Surrogate-model predictions

Calculations on Ba (110)/γ-LiAlO2-structured LiAlO2 (100) with surrogate r²SCAN+rVV10 (remark: this method failed a lab check: a work of adhesion's change between two substrates) yield an ideal work of separation (W_sep) of 0.35 J/m².
With surrogate r²SCAN+rVV10, we obtain for Pt2Ge (10-10) [P-62m]/V2AlC (0001) [P6_3/mmc] a separation work of 4.94 J/m².
With surrogate r²SCAN+rVV10, we obtain for Nb (110)/Ta-terminated ε-Fe2N-structured Ta2N (0001) (remark: this method has passed no lab check, and failed one on pairs that react) an ideal work of separation (W_sep) of 5.5 J/m².
Calculations on MgPd (111) [Pm-3m]/TaB2 (10-11) [P6/mmm] with surrogate r²SCAN+rVV10 yield a separation work of 2.58 J/m².
With surrogate r²SCAN+rVV10, we obtain for Pnma LaAsTe(100) on P4/mmm Ca3BN3(110) a separation work of 0.85 J/m².
With surrogate r²SCAN+rVV10, we obtain for Pm-3m TaIr3(111) on Pnma SrCaGe(001) (remark: this method failed a lab check: work of separation) a separation work of 2.39 J/m².
With surrogate r²SCAN+rVV10, we obtain for Pm-3m RuAl(111) on Fd-3m Bi2Ru2O7(111) a separation work of 2.93 J/m².
With surrogate r²SCAN+rVV10, we obtain for Al3Sc (111)/HfO2 (101) (tetragonal zirconia type) (remark: this method failed a lab check: a work of adhesion's change between two substrates) an ideal work of separation (W_sep) of 1.3 J/m².
Calculations on ZnO (10-10) [P6_3mc]/Mg2Si (111) [Fm-3m] with surrogate r²SCAN+rVV10 yield a separation work of 1.66 J/m².
With surrogate r²SCAN+rVV10, we obtain for I4/mmm Gd2BiO2(103) on R-3m RbTmS2(10-14) (remark: this method failed a lab check: work of separation) a separation work of 1.2 J/m².
With surrogate r²SCAN+rVV10, we obtain for P-3m1 TiTe2(0001) on R-3 SbI3(0001) (remark: this method failed a lab check: work of separation) a separation work of 0.21 J/m².
With surrogate r²SCAN+rVV10, we obtain for V (110)/B-type pentoxide-structured Nb2O5 (111) (remark: this method failed a lab check: a work of adhesion's change between two substrates) an ideal work of separation (W_sep) of 3.29 J/m².
With surrogate r²SCAN+rVV10, we obtain for ScPd3 (111) [Pm-3m]/SrMnO3 (111) [Pm-3m] (remark: this method failed a lab check: work of separation) a separation work of 2.72 J/m².
With surrogate r²SCAN+rVV10, we obtain for TiAl (101)/Mo-terminated A15-structured Mo3Si (001) (remark: this method has passed no lab check, and failed one on pairs that react) an ideal work of separation (W_sep) of 3.65 J/m².
Calculations on P63/mcm Sc5Si3(0001) on Fm-3m Co2MnSi(111) with surrogate r²SCAN+rVV10 yield a separation work of 3.92 J/m².
Calculations on MoB (001) [I4_1/amd]/Ba2PbO4 (001) [I4/mmm] with surrogate r²SCAN+rVV10 (remark: this method failed a lab check: work of separation) yield a separation work of 2.01 J/m².